Estimates from a network trained on simulations for known or invented materials (not calculations).

With ML-DFT-r2SCAN, we obtain for orthorhombic Rb2NiP2 (Cmcm, No. 63) an effective mass (holes) of 2.2 m_0.
With ML-r²SCAN+rVV10, we obtain for a-GeSiTe (atomic ratio Ge:Si:Te = 8:23:69) (remark: a learned potential made the glass) a density ρ of 4.7 g/cm^3.